{"compound": "NdScO₃ (001)/hexagonal CuAlO₂ (101̄0) heterointerface", "method": "ML-r2SCAN+rVV10 with HSE06 band edges", "remark": "4f levels left out", "valence offset (film less substrate) [eV]": -1.65}
{"compound": "KN₃ (100)/MoSe₂ (0001) heterointerface", "method": "ML-r2SCAN+rVV10 with HSE06 band edges", "valence offset (film less substrate) [eV]": -0.78}
{"compound": "NdSe₂ (100)/Mg₂PN₃ (100) heterointerface", "method": "ML-r2SCAN+rVV10 with HSE06 band edges", "remark": "4f levels left out", "valence offset (film less substrate) [eV]": 0.25}
{"compound": "Pr₂O₂Se (0001)/monoclinic BiVO₄ (111̄) heterointerface", "method": "ML-r2SCAN+rVV10 with HSE06 band edges", "remark": "4f levels left out", "valence offset (film less substrate) [eV]": 1.63}
{"compound": "Fm-3m LiI(110) on Cmc21 BaMgF4(010), fit 2", "method": "ML-r2SCAN+rVV10 with HSE06 band edges", "valence offset (film less substrate) [eV]": 4.72}
{"compound": "Cmcm NaAlF4(010) on Pnma CaH2(001)", "method": "ML-r2SCAN+rVV10 with HSE06 band edges", "valence offset (film less substrate) [eV]": -5.18}
{"compound": "MgSb₂O₆ (100)/BaMg₂Bi₂ (101̄1) heterointerface", "method": "ML-r2SCAN+rVV10 with HSE06 band edges", "valence offset (film less substrate) [eV]": -3.71}
{"compound": "P (010)/Sr₂TiO₄ (001) heterointerface", "method": "ML-r2SCAN+rVV10 with HSE06 band edges", "valence offset (film less substrate) [eV]": 0.74}